Calculated results with some random noise added

ordered Hf0.5Zr0.5O2 in Pc, Al_Hf–Sc_Hf, modeled as an ordered alloy by approximate HSE06 hybrid DFT (remark: the host may rearrange around Al_Hf–Sc_Hf(+1); the host may rearrange around Al_Hf(+1)) => binding energy Eb for Al_Hf⁺¹ + Sc_Hf⁰ → (Al_Hf–Sc_Hf)⁺¹ (> 0 is attractive) 1.8 eV
Co in P6_3/mmc, migration of the B interstitial, hcp by approximate r2SCAN meta-GGA => migration energy in the (0 0 1) plane 0.86 eV